Machine-learning estimates (not calculations):

With ML-r²SCAN, we obtain for orthorhombic intermetallic Ti3Fe2Co13Sn2 in Pmmn, orthorhombic a plasma frequency ω_p of 2.52 eV.

Calculations on orthorhombic intermetallic La3Mg2Co in Cmmm, orthorhombic with ML-r²SCAN yield a plasma frequency ω_p of 2.77 eV.

With ML-r²SCAN, we obtain for monoclinic Sr2Mg9ScAl4Cu3Pd2 in C2/m, monoclinic a plasma frequency ω_p of 3.84 eV.

Calculations on Ta9Co3Sn6Pt2 in Amm2 with ML-r²SCAN yield a plasma frequency ω_p of 1.91 eV.

With ML-r²SCAN, we obtain for monoclinic intermetallic La12PrFe4Ru4 in P21/c, monoclinic a plasma frequency ω_p of 1.38 eV.

With ML-r²SCAN, we obtain for tetragonal intermetallic TiNbPd in P4/nmm, tetragonal a plasma frequency ω_p of 4.26 eV.

Calculations on GdCuSn in P63/mmc with ML-r²SCAN yield a plasma frequency ω_p of 2.74 eV.

With ML-r²SCAN, we obtain for Sr3Mg18Zr2In7Co2 in Cmc21 a plasma frequency ω_p of 2.15 eV.

With ML-r²SCAN, we obtain for tetragonal intermetallic ScIrSn2 in P4/mmm, tetragonal a plasma frequency ω_p of 4.70 eV.

Calculations on hexagonal intermetallic SrHf3La2 in P6/mmm, hexagonal with ML-r²SCAN yield a plasma frequency ω_p of 2.73 eV.

Calculations on rhombohedral Am6WO12 (americium tungsten oxide) in R-3, rhombohedral with ML-r²SCAN yield a plasma frequency ω_p of 0.50 eV.

With ML-r²SCAN, we obtain for tetragonal intermetallic SrLa2Co2 in P4/mbm, tetragonal a plasma frequency ω_p of 1.52 eV.

With ML-r²SCAN, we obtain for Y2Pd9Te in P4/mmm a plasma frequency ω_p of 2.96 eV.

Calculations on tetragonal Sc12Bi7SbTe4 in P4/mmm, tetragonal with ML-r²SCAN yield a plasma frequency ω_p of 3.39 eV.

With ML-r2SCAN+rVV10, we obtain for monoclinic FePb2Sb (iron lead antimonide) in C2/m, monoclinic a plasma frequency ω_p of 3.49 eV.

Calculations on Th2AlTlRh2 in Pnma with ML-r²SCAN yield a plasma frequency ω_p of 2.61 eV.